# Values estimated by a neural network for possibly hypothetical materials

We ran ML-r²SCAN with HSE06 band edges on the point defect F(O) in double perovskite tricalcium tellurate (in the growth that favours it most) (remark: further charges may be stable) and found that its defect formation energy with EF halfway between the VBM and CBM is 0.89 eV.
When the point defect S(In) in InLi2BS4 [I-4] (in the growth that favours it most) is calculated with ML-r²SCAN with HSE06 band edges (remark: further charges may be stable), the defect formation energy with EF halfway between the VBM and CBM is 1.96 eV.
When the point defect H(i) in TaAl3Ba3Si2O14 [P321] is calculated with an ML model of the study of a defect (r²SCAN, against HSE06's band edges) (remark: further charges may be stable), the ΔEf of the defect at midgap under optimal growth conditions for its formation is 0.96 eV.
When the point defect Mg(Nd) in In2YNdO6 [P31m] is calculated with an ML model of the study of a defect (r²SCAN, against HSE06's band edges) (remark: further charges may be stable), the ΔEf of the defect at midgap under optimal growth conditions for its formation is 1.59 eV.
We ran ML-r²SCAN with HSE06 band edges on the point defect Li(Zn) in GaZnAsS [R3m] (in the growth that favours it most) (remark: further charges may be stable) and found that its defect formation energy with EF halfway between the VBM and CBM is -0.12 eV.
When the point defect V(Cl) in TiLa3O4Cl5 [Pnma] (in the growth that favours it most) is calculated with ML-r²SCAN with HSE06 band edges (remark: further charges may be stable), the defect formation energy with EF halfway between the VBM and CBM is -0.69 eV.
We ran ML-r²SCAN with HSE06 band edges on the point defect N(i) in germanium oxide [Pbcn] (in the growth that favours it most) (remark: further charges may be stable) and found that its defect formation energy with EF halfway between the VBM and CBM is 6.82 eV.
When the point defect Zr(Y) in yttrium orthoarsenate [I41/amd] (in the growth that favours it most) is calculated with ML-r²SCAN with HSE06 band edges (remark: further charges may be stable), the defect formation energy with EF halfway between the VBM and CBM is 0.02 eV.
When W on Zn's site in Zn2TiO4 [P4322] (in the growth that favours it most) is calculated with ML-r²SCAN with HSE06 band edges (remark: further charges may be stable), the defect formation energy with EF halfway between the VBM and CBM is -1.41 eV.
When the point defect Br(S) in In2TeS4 [I4/m] (in the growth that favours it most) is calculated with ML-r²SCAN with HSE06 band edges (remark: further charges may be stable), the defect formation energy with EF halfway between the VBM and CBM is 1.12 eV.
We ran ML-r²SCAN with HSE06 band edges on Ta vacancy in NiTa2O6 [Pbcn] (in the growth that favours it most) (remark: further charges may be stable) and found that its defect formation energy with EF halfway between the VBM and CBM is 4.97 eV.
When the point defect Mo(V) in VMgBiO5 [P21/c] (in the growth that favours it most) is calculated with ML-r²SCAN with HSE06 band edges (remark: further charges may be stable), the defect formation energy with EF halfway between the VBM and CBM is -0.45 eV.